Predictions of a model fitted to DFT for materials that may not exist (not first-principles results).

A substitutional copper impurity at the oxygen site (Cu_O) in SrZn2O3 (space group Immm, #71) was studied in ML-r2SCAN with HSE06 band edges (remark: further charges may be stable), where its transition level ε(0/−) measured from the VBM equals 2.35 eV.
Within ML-hybrid DFT (HSE06), Sr on Rb's site in Rb2K2BeAs2 (space group R-3m) (remark: further charges may be stable) is found to have a transition level ε(0/−) measured from the VBM of 1.80 eV.
Within ML-hybrid DFT (HSE06), a substitutional nitrogen impurity at the selenium site (N_Se) in BiRhSe (space group P213, #198) (remark: further charges may be stable) is found to have a transition level ε(0/−) measured from the VBM of 0.55 eV.
A substitutional magnesium impurity at the indium site (Mg_In) in In2Ti2O7 (space group C2/m, #12) was studied in ML-DD-RSH-CAM (remark: further charges may be stable), where its transition level ε(0/−) measured from the VBM equals 2.01 eV.
A substitutional cobalt impurity at the vanadium site (Co_V) in zinc metavanadate (space group Pbcn, #60) was studied in ML-r2SCAN with HSE06 band edges (remark: further charges may be stable), where its transition level ε(0/−) measured from the VBM equals 1.66 eV.
Within ML-r2SCAN with HSE06 band edges, a substitutional fluorine impurity at the oxygen site (F_O) in copper niobate (space group P21/c, #14) (remark: further charges may be stable) is found to have a transition level ε(0/−) measured from the VBM of 3.22 eV.
Within ML-r2SCAN with HSE06 band edges, a titanium-on-nitrogen antisite (Ti_N) in SrTi7N10 (space group Pc, #7) (remark: further charges may be stable) is found to have a transition level ε(0/−) measured from the VBM of 1.86 eV.
Within ML-r2SCAN with HSE06 band edges, Ga on Sn's site in Zn2SnSe4 (space group P4322) (remark: further charges may be stable) is found to have a transition level ε(0/−) measured from the VBM of 0.16 eV.
A substitutional nitrogen impurity at the oxygen site (N_O) in CdTb2ZnO5 (space group I4/mcm, #140) was studied in ML-r2SCAN with HSE06 band edges (remark: further charges may be stable; 4f levels left out), where its transition level ε(0/−) measured from the VBM equals 1.43 eV.
Within ML-r2SCAN with HSE06 band edges, N on S's site in Al4ZnS7 (space group Pc) (remark: further charges may be stable) is found to have a transition level ε(0/−) measured from the VBM of 0.89 eV.
Within ML-hybrid DFT (HSE06), a substitutional silicon impurity at the vanadium site (Si_V) in RbVO(P2O7) (space group P21/c, #14) (remark: further charges may be stable) is found to have a transition level ε(0/−) measured from the VBM of 2.30 eV.
Within ML-r2SCAN+rVV10 with HSE06 band edges, a missing silver atom (v_Ag) in Ag2GaAlSe4 (space group I-4, #82) (remark: further charges may be stable) is found to have a transition level ε(0/−) measured from the VBM of 0.08 eV.
A substitutional aluminum impurity at the scandium site (Al_Sc) in scandium tungstate (space group Pbcn, #60) was studied in ML-hybrid DFT (HSE06) (remark: further charges may be stable), where its transition level ε(0/−) measured from the VBM equals 5.68 eV.
A missing indium atom (v_In) in Al4In3BiAs8 (space group C2, #5) was studied in ML-hybrid DFT (HSE06) (remark: further charges may be stable), where its transition level ε(0/−) measured from the VBM equals 0.33 eV.
Within ML-r2SCAN+rVV10 with HSE06 band edges, a substitutional carbon impurity at the sulfur site (C_S) in titanium trisulfide (space group P21/m, #11) (remark: further charges may be stable) is found to have a transition level ε(0/−) measured from the VBM of 0.74 eV.
Within ML-hybrid DFT (HSE06), a substitutional lead impurity at the calcium site (Pb_Ca) in garnet-type Ca3In2Si3O12 (remark: further charges may be stable) is found to have a transition level ε(0/−) measured from the VBM of 5.24 eV.
F on Se's site in LaCuOSe (space group P4/nmm) was studied in ML-hybrid DFT (HSE06) (remark: further charges may be stable), where its transition level ε(0/−) measured from the VBM equals 1.20 eV.
Within ML-r2SCAN+rVV10 with HSE06 band edges, a substitutional boron impurity at the silicon site (B_Si) in silicon diselenide (space group Ibam, #72) (remark: further charges may be stable) is found to have a transition level ε(0/−) measured from the VBM of 0.87 eV.
Within ML-hybrid DFT (HSE06), a substitutional chromium impurity at the tantalum site (Cr_Ta) in tantala (space group Cm, #8) (remark: further charges may be stable) is found to have a transition level ε(0/−) measured from the VBM of 1.64 eV.
Ga on In's site in In2Te3 (space group I41md) was studied in ML-r2SCAN+rVV10 with HSE06 band edges (remark: further charges may be stable), where its transition level ε(0/−) measured from the VBM equals 1.83 eV.
Interstitial O in YCu3O6 (space group P-1) was studied in ML-r2SCAN with HSE06 band edges (remark: further charges may be stable), where its transition level ε(0/−) measured from the VBM equals 1.50 eV.
Within ML-hybrid DFT (HSE06), a missing nitrogen atom (v_N) in Mg3Co(CN)3 (space group P63/m, #176) (remark: further charges may be stable) is found to have a transition level ε(0/−) measured from the VBM of 1.80 eV.
Within ML-r2SCAN with HSE06 band edges, a missing tin atom (v_Sn) in CuCrSnS4 (space group Imma, #74) (remark: further charges may be stable) is found to have a transition level ε(0/−) measured from the VBM of 0.60 eV.
A substitutional nitrogen impurity at the selenium site (N_Se) in magnesium selenide (space group Fm-3m, #225) was studied in ML-hybrid DFT (HSE06) (remark: further charges may be stable), where its transition level ε(0/−) measured from the VBM equals 0.33 eV.